ML-r²SCAN gives SnCu7 [Fm-3m, No. 225] a predicted E_gap of 0.00 eV.

ML-r²SCAN predicts that YIr4Ge6 [I-42m, No. 121] has a predicted E_gap of 0.00 eV.

ML-r²SCAN gives GaTiO3 [P-31m, No. 162] a predicted E_gap of 2.10 eV.

ML-r2SCAN+U predicts that Li2SnO3 [C2/c, No. 15] has a predicted E_gap of 3.98 eV.